A fitted model's guesses for materials that may not exist (not first-principles results)

Crystal	Symmetry	System	Method	Remark	Result
HfBi2	Pnma, #62	-	ML-DFT-r2SCAN	-	plasma frequency 1.91 eV
Na2Zn2SiS5	P2_1, #4	-	ML-r²SCAN+D4	-	ΔEf -1.08 eV/atom
Ra5SiSb2	Pnma	-	ML-r²SCAN+rVV10	-	mh* 1.48 m0
Ga3TiO6(001)	C2/m, #12	-	ML-DFT-r2SCAN	-	surface formation energy 0.77 J m-2
C6Te2F12	P2_1/c, #14	selenium dopant on a fluorine site, at the chemical potential limit most favorable to the defect	ML-r²SCAN with HSE06 band edges	further charges may be stable	midgap formation energy 1.27 eV
Al2Ge2O7	C2/m, #12	-	ML-DFT-HSE06	-	electronic dielectric constant 3.05
amorphous Zr61Si28Y11 oxynitride with 50% N	-	-	ML-DFT-r2SCAN	a learned potential made the glass	low-frequency dielectric constant 21.8
a-Fe0.37Zr0.07B0.32N0.24 (mass density 2.542 g cm⁻³)	-	-	ML-r²SCAN+rVV10	a learned potential made the glass	elastic modulus 259 GPa
Ta2N3(01-12)	P-3m1, #164	-	ML-DFT-r2SCAN	-	WF 3.67 eV
BaMg2IrAl	P4/mmm	(001) surface	ML-DFT-r2SCAN	-	surface formation energy 0.87 J m-2
tin	I4_1/amd, #141	dilute Zr impurity	ML-DFT-r2SCAN	-	heat of solution ΔH_sol from the pure element 0.24 eV
RbIr2Al9	I4_1/amd, #141	-	ML-DFT-r2SCAN	-	shear modulus 55 GPa
amorphous Sb84Sc16 oxynitride with 9% N	-	-	ML-DFT-r2SCAN	a learned potential made the glass	formation energy per atom -1.80 eV/atom
Fm-3m Na2O(110) on P-3m1 ZrSe2(0001)	-	-	ML-r²SCAN+rVV10 with HSE06 band edges	-	ΔEv (Na2O relative to ZrSe2) -0.32 eV
Ta(110) [Im-3m] on GeTe(111) [Fm-3m]	-	-	ML-r²SCAN+rVV10	this method failed a lab check	work of interfacial separation 2.70 J m-2
Ta2Ni(101) [I4/mcm]/Y3Al5O12(110) [Ia-3d] interface	-	-	ML-r²SCAN+rVV10 with HSE06 band edges	this method failed a lab check	n-type barrier height 1.58 eV
amorphous In47Si40B13 oxide	-	-	ML-r²SCAN with HSE06's shift	a learned potential made the glass; this method failed a lab check	estimated optical band gap Eg from the Tauc plot 3.64 eV
Cu2MgIn2S5	Cm, #8	-	ML-DFT-r2SCAN	-	ΔEf -0.81 eV/atom
PdRhGa2	P2_1/c, #14	migration of the palladium vacancy, path: the easiest	ML-HSE06 on a learned potential's paths	-	E_mig 1.92 eV
Zn3BN3	R3m, #160	zinc-on-boron antisite	ML-DD-RSH-CAM	further charges may be stable	trap level Et − Ev (+/0) 0.59 eV
Ba3CrS5	P6_3/mcm, #193	-	ML-r²SCAN+rVV10	-	bulk modulus 50.4 GPa
Hf18InC4N11(2-1-16)	R-3, #148	-	ML-DFT-r2SCAN	-	surface formation energy 1.96 J m-2
KAs4O6Br	P6/mmm, #191	-	ML-r²SCAN+U	-	average linear thermal expansion coefficient at 300 K 17.9 ppm/°C
Ag2SbAs	I-42d	(110) surface	ML-r²SCAN+rVV10	-	surface formation energy 0.51 J m-2